Output of a DFT surrogate for possibly hypothetical materials.

1. Al2InAgNi (#119): ML-r²SCAN formation energy E_f calculated with spin–orbit coupling (SOC) -0.2 eV atom⁻¹